Machine-learning estimates, not calculations

Crystal	Case	Functional	Binding energy (positive if they attract) (between neutral defects) [eV]
cubic cadmium telluride	Ag_Cd–As_Te complex	ML-predicted HSE06	0.64